Estimated by a model fitted to DFT

Compound, Space group, System, Functional, Remark, Result
monoclinic ZrO2, -, In replacing a Zr atom beside substitutional Ge on the Zr sublattice, ML-HSE06, -, binding energy for E_F pinned at mid-gap 0.2 eV
θ-Al2O3, C2/m, single N interstitial immediately neighbouring Sb occupying one Al site, ML-HSE06, -, binding energy (positive if they attract) (between neutral defects) 1.91 eV
α-quartz SiO2, -, O interstitial beside an Al atom occupying a Si site, estimated HSE06, -, binding energy (positive if they attract) (Al_Si(0) + O_i(0) → Al_Si–O_i(0)) 1.67 eV
"SiGe, ordered as zinc blende (the real alloy is random)", -, carbon replacing a germanium atom paired with a V_Ge vacancy, ML-HSE06, -, binding energy (attraction positive) for C_Ge(0) + v_Ge(-1) → C_Ge–v_Ge(-1) 0.23 eV
rutile SnO2, P42/mnm, substitutional In on the Sn site directly beside Ca on the Sn sublattice, ML-predicted HSE06, shallow levels aren't counted, -1/-2 ionization level above the VBM 1.44 eV
rutile GeO2, P42/mnm, P substituting for O next to substitutional Y on the Ge sublattice, surrogate HSE06, shallow levels aren't counted, thermodynamic charge transition level (0/-1) from the valence band 2.13 eV
wurtzite AlN, -, complex of P substituting for Al and a vacancy on the N site, ML-HSE06, -, binding energy (positive if they attract) (P_Al(0) + v_N(+1) → P_Al–v_N(+1)) 1.98 eV
bixbyite Y2O3, -, single Nb atom replacing Y paired with B on the Y sublattice at nearest-neighbour distance, ML-predicted HSE06, shallow levels aren't counted, location of ε(-1/-2) above the valence band edge 5.27 eV